Machine-learning estimates for real and hypothetical materials (not calculations):

compound, symmetry, case, method, result
monoclinic BaBiO3(10-1) on a hexagonal MoS2(0001) substrate, -, -, ML-r2SCAN+rVV10 with HSE06 band edges, valence offset (film less substrate) 0.40 eV
CeSi7O16, P1, "neutral Ce vacancy, Ce-rich", ML-DFT-r2SCAN, formation energy 15.75 eV
ZnMo2As4, "P-1, No. 2", -, ML-r2SCAN+U, shear modulus 62 GPa
Ir(001)/BeAl2O4(101) stack, -, -, ML-r2SCAN+rVV10 with HSE06 band edges, electron barrier 4.94 eV